crystal  symmetry  theory  formation enthalpy [eV atom⁻¹]
Sc$_5$Ag$_9$Sn$_6$  P3$_2$  ML-r2SCAN meta-GGA  -0.35